According to ML-r2SCAN+rVV10, Ga2HfS4 (P3m1) has a lattice vibrational free energy at 298 K of -6 meV/atom. At the ML-DFT (r2SCAN) level, Sc2RuAl3 (P63/mmc) shows a lattice vibrational free energy at 298 K of 5 meV/atom. At the ML-r2SCAN+rVV10 level, CsTlI4 (C2/c) shows a lattice vibrational free energy at 298 K of -100 meV/atom. At the ML-DFT (r2SCAN) level, Na2Er2O(BO3)2 (P21/c) shows a lattice vibrational free energy at 298 K of 56 meV/atom. According to ML-r2SCAN+rVV10, AgLuCl4 (Pbcn) has a lattice vibrational free energy at 298 K of -46 meV/atom. According to ML-r2SCAN+rVV10, K2MgGeS4 (Fddd) has a lattice vibrational free energy at 298 K of -18 meV/atom. At the ML-DFT (r2SCAN) level, SrVO2(AsO4) (P21/c) shows a lattice vibrational free energy at 298 K of 45 meV/atom. At the ML-DFT (r2SCAN) level, LiCu (P63/mmc) shows a lattice vibrational free energy at 298 K of -2 meV/atom. According to ML-DFT (r2SCAN), Mn2Cr3CdIn3Se8S4 (C2) has a lattice vibrational free energy at 298 K of -25 meV/atom. At the ML-DFT (r2SCAN) level, Cu3PdSe4 (P-43m) shows a lattice vibrational free energy at 298 K of -37 meV/atom. At the ML-DFT (r2SCAN) level, SrMnO2 (Pmc21) shows a lattice vibrational free energy at 298 K of 13 meV/atom. According to ML-DFT (r2SCAN), CdO2 (P-1) has a lattice vibrational free energy at 298 K of 17 meV/atom.